Properties predicted by machine learning for known or invented materials.

With ML-hybrid DFT (HSE06), we obtain for K2AlH4F (space group P4/mmm) an ε(0) of 7.1. Calculations on NpNb2C2 (space group R-3m) with ML-r2SCAN, quasi-harmonic to first order yield a r²SCAN orientation-averaged coefficient of linear thermal expansion at 300 K of 5.3 ppm/°C. With ML-DFT (r2SCAN), we obtain for melt-quenched amorphous SiN:H (71 at.% Si, 21 at.% N and 8 at.% H, ρ = 2.348 g/cm³) (remark: a learned potential made the glass) a DC dielectric constant of 14.1. Calculations on a (1 1 0) slab of Pb2YbSbO6 (space group C2/m) (from the bulk band edges) with ML-DFT (r2SCAN) yield an ionisation energy of 5.03 eV. With ML-DFT (r2SCAN), we obtain for TiFeAl2 (space group I4/mmm) (remark: without LO-TO splitting) an ω_max(Γ) of 357 1/cm. With ML-DFT (r2SCAN), we obtain for C13H13FN2OS (space group P-1) an ε_elec from r2SCAN of 2.95. Calculations on a Cl_{O} center in lithium yttrium tungstate (space group P2/c) with an ML model of the study of a defect (r2SCAN, against HSE06's band edges) (remark: further charges may be stable) yield a defect formation energy (DFE) with EF at the center of the band gap, under defect-favoring growth conditions of 0.65 eV. With ML-r2SCAN+rVV10 with HSE06 band edges, we obtain for tetragonal KrF2(101) with a hexagonal InGaO3(0001) overlayer a valence band discontinuity ΔEv (positive if higher in InGaO3) of 1.32 eV. Calculations on the AlxGa1−xN (x = 0.1875)–In0.0625Al0.4375Ga0.5N heterointerface grown on AlN(0001) with ML-HSE06 with spin–orbit coupling (remark: this method failed a lab check) yield a valence band discontinuity ΔEv (positive if higher in Al0.1875Ga0.8125N) of 0.07 eV. With ML-r2SCAN, quasi-harmonic to first order, we obtain for Zr7Cr (space group R-3m) a r²SCAN orientation-averaged coefficient of linear thermal expansion at 300 K of 8.0 ppm/°C. Calculations on LaMg2ZrNi2 (space group C2/m) with ML-r2SCAN+rVV10 yield a rigidity modulus of 26.8 GPa. With ML-hybrid DFT (HSE06), we obtain for AlWO3 (space group R3c) an estimated bandgap of 2.63 eV. With ML-DFT (r2SCAN), we obtain for K3Be2PaO6 (space group P-3m1) an electron band mass of 2.46 m_0. Calculations on a V_{S}^× center in Lu2TeS2 (space group Immm) (S-rich) with ML-DFT (r2SCAN) yield an energy of formation of 4.91 eV. With ML-r2SCAN+rVV10, we obtain for scheelite-type CaZnF4(001) on top of tetragonal Ga2AsP(112) [zincblende (110)] (remark: this method failed a lab check) a work of separation W_sep of 0.74 J/m². Calculations on NaPO2F2 (space group C2/c) with ML-r2SCAN and r2SCAN+rVV10 yield an ε(0) of 4.02. Calculations on a Si_{Te} center in Ag2BeSiTe4 (space group I-4) with ML-hybrid DFT (HSE06) (remark: further charges may be stable) yield a transition level ε(0/-) measured from the VBM of 0.58 eV. Calculations on CdTe(001) contacted by V2C with ML-DFT (r2SCAN) yield an interface energy E_int of 1.52 J/m². With ML-r2SCAN+rVV10, we obtain for a (1 0 0) slab of Li3Ba2NbP4 (space group C2/c) an ionisation energy of 3.77 eV. Calculations on a V_{N}^× center in BaHf3N4 (space group R-3m) (N-rich) with ML-DFT (r2SCAN) yield an energy of formation of 3.73 eV. With ML-DFT (r2SCAN), we obtain for melt-quenched amorphous Si23.3Sc12O64.7 (remark: a learned potential made the glass) an energy of formation of -3.14 eV/atom. With ML-r2SCAN with HSE06's shift, we obtain for melt-quenched amorphous Ta22.3Mg5.3Ge3.8O68.6 (remark: a learned potential made the glass; this method failed a lab check) an estimated Tauc gap of 4.79 eV. With ML-r2SCAN+rVV10, we obtain for melt-quenched amorphous Pb30.5Hf9.7Al4O55.8 (remark: a learned potential made the glass) a formation energy E_f of -2.12 eV/atom. With ML-r2SCAN+rVV10, we obtain for monoclinic PbTi3O7(101) on top of cubic SrZrO3(110) (remark: this method failed a lab check) a work of separation W_sep of 1.70 J/m².